Surrogate-model predictions for materials that may not exist

When V4CO (No. 109) is calculated with ML-r2SCAN meta-GGA, the bulk resistivity × electron mean free path is 15.9 ×10⁻¹⁶ Ω m².
When HgTi4Se8 (No. 166) is calculated with ML-r2SCAN meta-GGA, the bulk resistivity × electron mean free path is 43.9 ×10⁻¹⁶ Ω m².
When Y7Cr8O24 (No. 6) is calculated with ML-r2SCAN meta-GGA, the bulk resistivity × electron mean free path is 126 ×10⁻¹⁶ Ω m².
When Zn2NiPtAl4 (No. 115) is calculated with ML-r2SCAN meta-GGA, the bulk resistivity × electron mean free path is 11.9 ×10⁻¹⁶ Ω m².
When MoPt9Zn2 (No. 123) is calculated with ML-r2SCAN meta-GGA, the bulk resistivity × electron mean free path is 13.3 ×10⁻¹⁶ Ω m².
We ran ML-r2SCAN meta-GGA on Ca5NCu4 (No. 123) and found that its bulk resistivity × electron mean free path is 15.5 ×10⁻¹⁶ Ω m².
We ran ML-r2SCAN meta-GGA on Ca2Sc2Sn (No. 71) and found that its bulk resistivity × electron mean free path is 37.0 ×10⁻¹⁶ Ω m².
We ran ML-r2SCAN meta-GGA on CeRhGa3 (I4mm) and found that its bulk resistivity × electron mean free path is 18.2 ×10⁻¹⁶ Ω m².
When Pt6AgCa (No. 225) is calculated with ML-r2SCAN meta-GGA, the bulk resistivity × electron mean free path is 8.7 ×10⁻¹⁶ Ω m².
We ran ML-r2SCAN meta-GGA on MoAl4Si2 (No. 136) and found that its bulk resistivity × electron mean free path is 23.3 ×10⁻¹⁶ Ω m².
When ZnPt3 (Pmmn) is calculated with ML-r2SCAN meta-GGA, the bulk resistivity × electron mean free path is 11.9 ×10⁻¹⁶ Ω m².
We ran ML-r2SCAN meta-GGA on Zn2Si2Ni5Sn2 (No. 174) and found that its bulk resistivity × electron mean free path is 15.2 ×10⁻¹⁶ Ω m².
We ran ML-r2SCAN meta-GGA on Pt6GaGe (I-42m) and found that its bulk resistivity × electron mean free path is 18.4 ×10⁻¹⁶ Ω m².
We ran ML-r2SCAN meta-GGA on YZr3Ni2 (Pmc21) and found that its bulk resistivity × electron mean free path is 22.3 ×10⁻¹⁶ Ω m².
We ran ML-r2SCAN meta-GGA on AcMg2Al2 (No. 139) and found that its bulk resistivity × electron mean free path is 23.5 ×10⁻¹⁶ Ω m².
When Ag8Zn2Rh (No. 12) is calculated with ML-r2SCAN meta-GGA, the bulk resistivity × electron mean free path is 12.6 ×10⁻¹⁶ Ω m².
When Zr2FeCuSi6Sb5 (No. 29) is calculated with ML-r2SCAN meta-GGA, the bulk resistivity × electron mean free path is 39.8 ×10⁻¹⁶ Ω m².
When Y2FeIr4P3 (No. 156) is calculated with ML-r2SCAN meta-GGA, the bulk resistivity × electron mean free path is 38.9 ×10⁻¹⁶ Ω m².
When Hg2LiCl (No. 63) is calculated with ML-r2SCAN+rVV10, the bulk resistivity × electron mean free path is 56.8 ×10⁻¹⁶ Ω m².
When La2Bi4Zn5 (No. 69) is calculated with ML-r2SCAN meta-GGA, the bulk resistivity × electron mean free path is 44.6 ×10⁻¹⁶ Ω m².
When Gd3Th3Sn8Te28 (No. 6) is calculated with ML-r2SCAN+rVV10, the bulk resistivity × electron mean free path is 82 ×10⁻¹⁶ Ω m².
When ZrScRu (No. 176) is calculated with ML-r2SCAN meta-GGA, the bulk resistivity × electron mean free path is 20.4 ×10⁻¹⁶ Ω m².
When La6Au3Sc (P21/m) is calculated with ML-r2SCAN meta-GGA, the bulk resistivity × electron mean free path is 35.2 ×10⁻¹⁶ Ω m².
We ran ML-r2SCAN meta-GGA on Pr2MgNbO6 (No. 225) and found that its bulk resistivity × electron mean free path is 30.8 ×10⁻¹⁶ Ω m².